Estimates, from a fitted model

Table. ML-estimated hardness [GPa].
Be3Al2Ge6O18 is 11.4
GdCuBiS3 is 1.86
Nb₀.₄₅Mn₂.₅₅ (space group P6₃/mmc) is 7.4
SrMg(SiO₃)₂ is 7.6
Yb₀.₀₀₆MgIn₀.₀₁₄SiN₂O₀.₀₃ is 16.6
Cs₃YSn₂Te₆ is 1.26
PrMn₂Ga₂ is 4.09
ScSn₁₂ is 1.27
Cu₃V is 2.90
Ti₂Ga₀.₆₈Sn₀.₃₂C is 4.76
AgHgPS₃ is 1.44
Nb₂Si is 13.8
Ag₄AuF₇ is 1.40
Cr₂AuN₂ is 10.0
Nb₃GaC is 8.7
YNi₃P is 7.4
CsGaCuS3 is 1.90
Ir₄Pt is 1.76
lead(II) tellurate (PbTeO₄) (space group Pnma) is 3.07
LiIn₂SiAgTe₆ is 1.80
Rb₃Y₂Ga₃Se₉ is 2.07
Mn₂C₃ is 13.1
AuCo is 2.10
K₃PdCl₇ is 0.95
LiBrO3 is 2.56
Re0.9N0.1Si2 is 14.0
Hf₀.₁Nb₀.₉C₀.₉₃ is 22.2
Hf₂GeC is 4.89
Pt₀.₆₅Rh₀.₃₅ is 0.83
Eu₀.₂Ca₀.₈Te (space group Fm3̄m) is 1.79
Sn₁.₁Rh₀.₉₅Co₀.₀₅ is 6.5
SmMn₁.₆Fe₀.₄Ge₂ is 4.95